Surrogate-model predictions for known or invented materials:

- CuVAl4 in P4/nmm, No. 129: ML-r²SCAN predicted energy gap 0.0 eV
- Ta3Ti6Al4Co8Cu3 in R-3m, No. 166: ML-r²SCAN predicted energy gap 0.0 eV